formula; symmetry; functional; refractive index extrapolated to infinite wavelength
Sr3Fe2Si3O12; Ia-3d; ML-r2SCAN+U shifted to the HSE06 gap; 1.85